Rough figures, taken from calculations and perturbed at random

The complex formed by P at the S position and Nb at the Mo position in 2H-MoS2 was studied in approximate HSE06, where its ε(2-/1-) − Ev equals 0.56 eV.
Within approximate HSE06, As on Ge's site next to P on Ge's site in diamond-cubic Ge (Fd-3m) is found to have an ε(0/1+) − Ev of 0.34 eV.
Within approximate HSE06, B on Si's site next to Si on N's site in beta-Si3N4 (P63/m) (remark: B_Si–Si_N(0) can rearrange into a lower defect; B_Si–Si_N(-2) can rearrange into a lower defect; B_Si–Si_N can rearrange into a lower defect) is found to have an ε(2-/0) − Ev of 4.04 eV.
Within approximate HSE06, the complex formed by Li at the Ga position and As at the N position in GaN (remark: As_N–Li_Ga can rearrange into a lower defect) is found to have an ε(1-/0) − Ev of 1.49 eV.
Within approximate HSE06, an oxygen–lanthanum divacancy in rhombohedral AlLaO3 (R-3c) is found to have an ε(1+/2+) − Ev of -0.38 eV.
Within approximate HSE06, a vacancy of Hf next to interstitial H in HfO2 (Pca21) (remark: the host may rearrange around v_Hf–H_i(+2); a lower state of v_Hf–H_i(+2) may be missing; the host may rearrange around v_Hf–H_i(+1)) is found to have an ε(1+/2+) − Ev of 0.45 eV.
Within approximate HSE06, Si on As's site next to a vacancy of B in cubic BAs (F-43m) (remark: at or just beyond a band edge in HSE06) is found to have an ε(0/1+) − Ev of 0.23 eV.
Within approximate HSE06, the complex formed by P at the Si position and La at the Hf position in HfO4Si (I4_1/amd) is found to have an ε(0/1+) − Ev of -0.2 eV.
Within approximate HSE06, the complex formed by Zn at the Ga position and C at the O position in β-Ga2O3 is found to have an ε(2-/1-) − Ev of 4.13 eV.
Cu on Zn's site next to Li on Zn's site in wurtzite ZnO (P63mc) was studied in approximate HSE06, where its ε(1-/0) − Ev equals 0.97 eV.
Within approximate HSE06, the complex formed by O at the C position and Mg at the Si position in 4H-CSi (P6_3mc) is found to have an ε(1-/0) − Ev of 3.69 eV.
Within approximate HSE06, the complex formed by a H interstitial and a missing As atom in AlAs is found to have an ε(1-/0) − Ev of 2.17 eV.
Within approximate HSE06, the complex formed by a H interstitial and Mo at the W position in tungstenite (S2W) (P6_3/mmc) is found to have an ε(1-/0) − Ev of 0.67 eV.
The complex formed by a missing In atom and Se at the P position in InP was studied in approximate HSE06 (remark: Se_P–v_In can rearrange into a lower defect), where its ε(1-/0) − Ev equals 0.46 eV.
Within approximate HSE06, the complex formed by Zn at the Al position and Ge at the Al position in α-Al2O3 (R-3c) is found to have an ε(1+/2+) − Ev of 0.53 eV.
Within approximate HSE06, F on O's site next to Si on Sc's site in cubic Sc2O3 (Ia-3) is found to have an ε(2-/0) − Ev of 5.83 eV.
Within approximate HSE06, the complex formed by Si at the La position and Si at the La position in hexagonal La2O3 (P-3m1) is found to have an ε(0/2+) − Ev of 3.92 eV.
Within approximate HSE06, Al on Si's site next to interstitial Na in α-quartz SiO2 (P3221) is found to have an ε(0/1+) − Ev of 0.52 eV.
Li on Zn's site next to N on Se's site in zinc-blende ZnSe (F-43m) was studied in approximate HSE06 (remark: the host may rearrange around Li_Zn–N_Se(+1)), where its ε(1-/1+) − Ev equals 0.09 eV.
Within approximate HSE06, Y on Al's site next to a vacancy of N in wurtzite AlN (P63mc) is found to have an ε(1+/2+) − Ev of 1.77 eV.
S at the O position in hexagonal GeO2 was studied in approximate HSE06, where its ε(0/1+) − Ev equals 1.29 eV.
Within approximate HSE06, the complex formed by N at the O position and Al at the Zr position in HfO4Zr (Pc) (ordered arrangement of the alloy atoms) (remark: the host may rearrange around Al_Zr–N_O(+4)) is found to have an ε(3+/4+) − Ev of 0.82 eV.
Within approximate HSE06, Be on C's site next to Mg on C's site in C (Fd-3m) is found to have an ε(1-/0) − Ev of 2.01 eV.
Within approximate HSE06, Ge on Si's site next to Zn on Si's site in diamond cubic Si (Fd-3m) is found to have an ε(0/1+) − Ev of 0.02 eV.